Values estimated by a neural network for known or invented materials (not first-principles results):

Bi2Be3Cl12 (No. 38), (203) slab
functional: ML-r²SCAN+rVV10
specific surface energy: 0.17 J m-2

Ta0.12Ge0.32Se0.56 glass
functional: ML-r²SCAN+rVV10
remark: a learned potential made the glass
ρ: 5.30 g/cc

GdMoO5 (No. 14)
functional: ML-r2SCAN
hole eff. mass: 14.4 m₀

amorphous Sn45As41W14 oxide
functional: ML-r²SCAN with HSE06's shift
remark: a learned potential made the glass; this method failed a lab check
estimated Tauc gap: 3.64 eV